Ra(111)/CsPbF3(100) Schottky contact
functional: ML-r2SCAN+rVV10 with HSE06 band edges
remark: this method failed a lab check
n-SBH: 0.33 eV

Mg5Ga2 on H-terminated diamond(001)
functional: ML-r2SCAN with HSE06 band edges
remark: this method failed a lab check
n-SBH: 4.63 eV

La4Ru7Te6 (lanthanum ruthenium telluride) (space group P-3m1)
functional: ML-r2SCAN
electron-phonon resistivity at 300 K: 156 uOhm cm

BaCaGaF7 (space group P2/c), (001) surface
functional: ML-r2SCAN
ionisation energy: 7.76 eV

monolayer MoTe2 on ZrN(100)
functional: ML-r2SCAN+rVV10
unrelaxed interfacial cleavage energy: 1.23 J/m^2

a-K-Zr-Na-O (cation ratio K:Zr:Na = 50:35:15)
functional: ML-r2SCAN with HSE06's shift
remark: a learned potential made the glass; this method failed a lab check
predicted Tauc optical gap: 4.57 eV

a-Te-S-Ge (24 at.% S and 19 at.% Ge, balance Te)
functional: ML-r2SCAN with HSE06's shift
remark: a learned potential made the glass; this method failed a lab check
predicted Tauc optical gap: 0.78 eV

SrTe6As3Pd6 (space group Pmmn)
functional: ML-r2SCAN+rVV10
modulus of rigidity: 19.8 GPa

C9H21Bi (space group Pc)
functional: ML-r2SCAN
static dielectric constant ε_0: 4.46

ferroelectric orthorhombic HfO2(100) deposited on Ag2BaS2(0001)
functional: ML-r2SCAN+rVV10
remark: this method failed a lab check
work of separation per unit area: 0.61 J/m^2

SrSiN2(10-14) slab (space group R-3m)
functional: ML-r2SCAN+rVV10
ionisation energy: 2.90 eV

WMo2NiB3 (tungsten molybdenum nickel boride) (space group Cmcm)
functional: ML-r2SCAN
mean linear CTE at 300 K: 5.7 ppm/K